# ML estimates for materials that may not exist

an ML model of a learned potential predicts that amorphous Sr$_{0.54}$Ge$_{0.46}$O$_{1.117}$N$_{0.229}$ has a density of 4.3 g/cm³.

ML-HSE06 predicts that amorphous As64Ta36 oxide (remark: a learned potential made the glass) has a predicted gap with tail states of 4.5 eV.

ML-r²SCAN+rVV10 gives C$_{10}$H$_{12}$Br$_{2}$O$_{4}$ (Imm2) a bulk modulus of 14 GPa.

ML-r2SCAN predicts that Ca$_{5}$Ga$_{4}$Al (P4/mmm) has a plasma frequency of 6.1 eV.

ML-r2SCAN predicts that amorphous Si$_{0.55}$La$_{0.26}$Al$_{0.19}$O$_{1.269}$N$_{0.337}$ (remark: a learned potential made the glass) has a formation energy of -2.8 eV/atom.

ML-r²SCAN+rVV10 predicts that monolayer HfSe2 on Ni(111) has a unrelaxed work of separation of 1.1 J/m².

ML-r2SCAN predicts that Nb$_{3}$Mo$_{2}$C(1 0 0) (P2$_{1}$/m) has a work function of 4.1 eV.

ML-r2SCAN gives VSrAu (Fmmm) a formation energy of -0.3 eV/atom.

an ML model of a dielectric-dependent hybrid + spin-orbit coupling predicts that the sodium niobate/Sr₀.₅Pb₀.₅Sn₀.₅Ge₀.₅O₃ interface, strained to BiAl₀.₂₅Sc₀.₇₅O₃ (001) (remark: this method failed a lab check) has an electron barrier from the first layer into the second of -0.1 eV.

ML-r2SCAN gives amorphous 22Al$_{2}$O$_{3}$·42.7ZrO$_{2}$·35.4HfO$_{2}$ (remark: a learned potential made the glass) a static dielectric constant of 17.

ML-r2SCAN gives Sr$_{14}$LiCa$_{2}$Hg$_{7}$ (R$\bar{3}$) a plasma frequency of 1.7 eV.

ML-r2SCAN predicts that cubic double perovskite strontium zinc tungstate has a static dielectric constant of 35.